Machine-learning estimates, not calculations

Compound & Method & Remark & Work of separation [J/m²] \\
\hline
film of palladium(001) on alumina(100) (β-gallia type) & ML-r2SCAN+rVV10 & this method failed a lab check: a work of adhesion's change between two substrates & 0.82 \\
cubic lanthanum nitride (100) with a cubic copper(I) chloride (100) overlayer & ML-r2SCAN+rVV10 & - & 1.46 \\
P6/mmm YCu5(0001) on I4/mmm Ca2ZnN2(001) & ML-r2SCAN+rVV10 & this method failed a lab check: work of separation & 1.33 \\
hexagonal cadmium sulfide (10-10) with a hexagonal PtSn(10-10) overlayer & ML-r2SCAN+rVV10 & this method failed a lab check: work of separation & 0.72 \\
trigonal tin disulfide (0001) with a ZrSi2-type hafnium digermanide (010) overlayer & ML-r2SCAN+rVV10 & this method failed a lab check: work of separation & 1.68 \\
L12 ThRh3(100) with a cubic Pd3Sn(111) overlayer & ML-r2SCAN+rVV10 & - & 3.35 \\
bcc potassium(100) with a hexagonal vanadium diboride (10-12) overlayer & ML-r2SCAN+rVV10 & - & 1.28 \\
cubic PtAl(111) with a CsCl-type SmRh(100) overlayer & ML-r2SCAN+rVV10 & - & 4.01 \\